Estimates, from a fitted model

# ML-estimated Debye temperature [kelvin]; ML-estimated highest Γ-point phonon frequency [meV]
Cs(NH3)NH2 = 241 440
Ca2MnP2 = 370 44.0
Nb0.72Zr0.28 = 221 27.1
CrSbSe = 252 32.6
Sc3Fe5O12 = 606 89.2
B3Ir = 489 116
Ta0.91W0.09Se2 = 201 34.2
BaMn0.44Fe1.56As2 = 279 34.0
SrBi2 = 148 14.6
Cu5Ru = 335 33.1
Ce2Mo2N3 = 390 76.7
LiSr2O = 202 47.7
Pb0.6Bi1.4Pd = 149 18.4
HfZn2Ag2 (#139) = 249 27.4
HoKSe2 (R-3m) = 237 23.1
K2Ti2Nb2O = 245 66.4
Mn2.15Ir5B1.88Si0.12 = 299 64.4
Fe0.72Ni0.28 = 403 37.0
YbTiGe3 = 338 36.4
CaMn0.1Pd1.9Ge2 = 251 29.9
Dy10FeS3 = 218 30.3
CoSnTe3 = 179 27.9
Zr0.83Ti0.17CoSb = 394 33.5
ZrInPd = 281 26.0
Ba0.9Sr0.1Pb3 (#166) = 130 15.8
CdP4Ni6 (#187) = 361 50.7
In2Sb2Te5 (#164) = 162 19.2
PdTaTiAu = 230 27.8
Ni2SbPd = 272 28.2
TaNiS3 = 264 52.2
DySe = 217 22.3
NbP2 = 601 56.2